Estimated by a model fitted to DFT

* cubic HfPdSn (100) deposited on tetragonal LaCuOS (001): ML-predicted r²SCAN+rVV10 work of separation 2 J/m²
* D03 LaMg$_3$ (111) deposited on cubic ScSe (100): ML-predicted r²SCAN+rVV10 work of separation 1 J/m²
* cubic SnTe (111) deposited on rhombohedral NaLuS$_2$ (0001): ML-predicted r²SCAN+rVV10 work of separation 0.6 J/m²
* cubic HfB$_{12}$ (111) deposited on hexagonal MgB$_2$ (10$\bar{1}$1): ML-predicted r²SCAN+rVV10 work of separation 3.5 J/m²
* cubic RuAl (111) deposited on cubic ThN (111): ML-predicted r²SCAN+rVV10 work of separation 4.8 J/m²
* monoclinic Ni$_3$Sn$_4$ (001) deposited on rhombohedral AgScO$_2$ (01$\bar{1}$2): ML-predicted r²SCAN+rVV10 (remark: this method failed a lab check: work of separation) work of separation 1 J/m²
* cubic BaF$_2$ (111) deposited on antifluorite Na$_2$O (110): ML-predicted r²SCAN+rVV10 work of separation 0.8 J/m²
* P4/mbm Ta3B2(111) on C2/m NbAs2(001): ML-predicted r²SCAN+rVV10 work of separation 3.8 J/m²
* Immm Nb3B4(001) on Pm-3n V3Sn(100): ML-predicted r²SCAN+rVV10 work of separation 4.5 J/m²
* body-centered tetragonal In (101) deposited on cubic BaS (100): ML-predicted r²SCAN+rVV10 (remark: this method failed a lab check: work of separation) work of separation 0.6 J/m²
* β′-NbRu (111) deposited on fcc Co (111): ML-predicted r²SCAN+rVV10 work of separation 4.4 J/m²
* P6/mmm YSi2(10-11) on Pm-3m ZrIr3(110): ML-predicted r²SCAN+rVV10 work of separation 4.8 J/m²
* Fm-3m BaO(100) on Pnnm FeP2(010): ML-predicted r²SCAN+rVV10 work of separation 0.5 J/m²
* Cmcm ScGe(111) on Fm-3m La(111): ML-predicted r²SCAN+rVV10 work of separation 2 J/m²
* B2 YAg (111) deposited on hexagonal NbAu$_2$ (11$\bar{2}$0): ML-predicted r²SCAN+rVV10 work of separation 3.1 J/m²
* A15 Nb$_3$Au (111) deposited on zircon-type CaCrO$_4$ (100): ML-predicted r²SCAN+rVV10 (remark: this method failed a lab check: work of separation) work of separation 2.9 J/m²
* Pm-3m YPt3(111) on R-3c RhF3(0001): ML-predicted r²SCAN+rVV10 (remark: this method failed a lab check: work of separation) work of separation 3.6 J/m²
* tetragonal CoPt (101) deposited on orthorhombic BaAg$_2$ (011): ML-predicted r²SCAN+rVV10 work of separation 2.1 J/m²
* Pm-3m Ni3Si(100) on I4/mmm In(110): ML-predicted r²SCAN+rVV10 work of separation 3.3 J/m²
* molybdite-structured MoO$_3$ (100) covered by K (110): ML-predicted r²SCAN+rVV10 (remark: this method failed a lab check: a work of adhesion's change between two substrates) work of separation 2.2 J/m²
* CuAl2-structured Ta$_2$Si (112) covered by K (110): ML-predicted r²SCAN+rVV10 (remark: this method has passed no lab check, and failed one on pairs that react) work of separation 1.1 J/m²
* Pm-3m Pd3Sn(100) on Fdd2 Sr3P4(100): ML-predicted r²SCAN+rVV10 (remark: this method failed a lab check: work of separation) work of separation 3 J/m²
* cubic Sr$_3$SnO (110) deposited on monoclinic Sr$_2$B$_2$O$_5$ (101): ML-predicted r²SCAN+rVV10 (remark: this method failed a lab check: work of separation) work of separation 1.4 J/m²
* hexagonal Nd (0001) deposited on cubic HoTe (100): ML-predicted r²SCAN+rVV10 work of separation 1.4 J/m²